| Crystal | Method | Remark | Barrier height Φ_Bp [eV] |
|---|---|---|---|
| HfNi2Ga on GaAs(110) | ML-r²SCAN with HSE06 band edges | this method failed a lab check | 0.71 |